At the ML-r2SCAN with HSE06 band edges level, Ta3B4 on 4H-SiC(0001) (remark: this method failed a lab check) shows a Schottky barrier to the conduction band of 1.0 eV.